Rough figures, taken from calculations and perturbed at random

zircon-type HfSiO4, vacancy of Hf next to interstitial H; approximate HSE06; energy lowering upon pairing, v_Hf(-2) + H_i(+1) → v_Hf–H_i(-1): 2.66 eV
4H-SiC, complex of the P-on-C substitution and substitutional Cl on the C site at nearest-neighbour separation; approximate HSE06; binding energy (positive if they attract) (Fermi level at the conduction band's bottom): -0.03 eV
quartz-type GeO2, H interstitial with P substituting for Ge as its nearest neighbour; approximate HSE06; charge-conserving binding energy for P_Ge(+1) + H_i(+1) → P_Ge–H_i(+2): -1 eV
HfZrO4 in Pc, nearest-neighbor pair of scandium in place of one hafnium atom and a gallium atom occupying a hafnium site, an ordered alloy; approximate HSE06 (remark: Ga_Hf–Sc_Hf(-4) can rearrange into a lower defect; some electrons of Ga_Hf–Sc_Hf(-4) may be the host's own; the host may rearrange around Ga_Hf–Sc_Hf(-4); some electrons of Ga_Hf(-3) may be the host's own; the host may rearrange around Ga_Hf(-3)); reaction energy gain for Ga_Hf(-3) + Sc_Hf(-1) → Ga_Hf–Sc_Hf(-4): -0.7 eV
wurtzite GaN in P63mc, complex of Mn in place of one Ga atom and a Be interstitial; approximate HSE06; binding energy (positive if they attract) (Fermi level at the valence band's top): -0.8 eV
hexagonal La2O3, Al_La-N_O complex; approximate HSE06 (remark: Al_La–N_O(+5) may not be converged; the host may rearrange around N_O(+5); N_O(+5) may not be converged); energy gain upon Al_La(0) + N_O(+5) → Al_La–N_O(+5): 1.84 eV
tetragonal SrTiO3, La on Sr's site next to Nb on Ti's site; approximate HSE06 (remark: sensitive to the host's soft mode; the perfect host can distort, which the reference lacks); binding energy (positive if they attract) (La_Sr(+1) + Nb_Ti(+1) → La_Sr–Nb_Ti(+2)): -0.29 eV
monoclinic HfO2, S in place of one O atom beside substitutional Lu on the Hf sublattice; approximate HSE06 (remark: a level of Lu_Hf–S_O may be missing); binding energy (positive if they attract) (Lu_Hf(-1) + S_O(+4) → Lu_Hf–S_O(+3)): 1.29 eV
zinc-blende GaAs, Se_As-Te_As pair; approximate HSE06; E_B (neutral): -0.62 eV
C in Fd-3m, Mg on C's site next to a vacancy of C; approximate HSE06 (remark: Mg_C–v_C(-3) may not be converged); binding energy of the pair in charge state -3: 6.67 eV
alpha-Al2O3, first-neighbour pair formed by C on the Al sublattice and Y on the Al sublattice; approximate HSE06 (remark: the host may rearrange around C_Al–Y_Al(+3)); pair binding energy at total charge +3: 0.47 eV
α-quartz SiO2 in P3221, complex of Sn at a site normally held by Si and an empty Si lattice site at nearest-neighbour separation; approximate HSE06 (remark: Sn_Si–v_Si(0) may not be converged; Sn_Si–v_Si can rearrange into a lower defect); fixed-charge binding energy (q = 0): 1.81 eV